crystal  symmetry  case  method  remark  result
junction between BaxSr1−xHfO3 (x = 0.5) and CaHfO3, (001) orientation, at the in-plane lattice constant of SrTiO3  -  -  an ML model of a dielectric-dependent hybrid + SOC  this method failed a lab check  hole barrier from the first layer into the second 0.0 eV
cubic BaO(100) deposited on cubic Ge(110)  -  -  ML-r2SCAN+rVV10  this method failed a lab check  work of separation 0.7 J/m²
Ac2GaKMo3O14(111) surface  P2/c  -  ML-DFT (r2SCAN)  -  ionization energy 7.0 eV
Bi3Mn7Sb  Cm  neutral Bi monovacancy, Bi-rich limit  ML-DFT (r2SCAN)  -  formation energy 1.4 eV